Estimates, from a fitted model

# ML-estimated lattice thermal conductivity [W m⁻¹ K⁻¹]; ML-estimated thermal conductivity [W/(m K)]; ML-estimated formation enthalpy [eV atom⁻¹]
Sm3GdAs3, 3.4 2.4 -1.51
MgCu2O2, 5.2 2.6 -1.52
MgMn(CoSb)2, 2.8 3.4 -0.27
Ga3Pt, 1.5 15 -0.47
SrRu1.87As1.92Ge0.08, 4.5 14 -0.69
Pt3CeBi2, 1.7 10 -0.68
Ba3GaSb3 [Cmce], 0.8 0.9 -1.03
Ta0.6Re0.2IrPd, 7.1 27 -0.46